amorphous Al49Nb29Ti22 oxide by ML-r2SCAN (remark: a learned potential made the glass) => static relative permittivity 16.4
SrCa4Zn2Si6Pt4 [P4/mbm] by ML-r2SCAN => heat of formation -0.85 eV/atom
amorphous Ge18As18S64 by an ML model of a learned potential => mass density 2.64 g/cm3
Rb6CaLaCe4S12 [C2/m] by ML-r2SCAN+rVV10 => heat of formation -2.08 eV/atom